# A fitted model's guesses for real and hypothetical materials (not calculations)

AuAl2 (111)/single-layer SnS2 contact
functional: ML-r2SCAN+rVV10
work of separation without relaxation: 3.06 J/m^2

TiTe2/single-layer PdSe2 contact
functional: ML-r2SCAN+rVV10
work of separation without relaxation: 0.27 J/m^2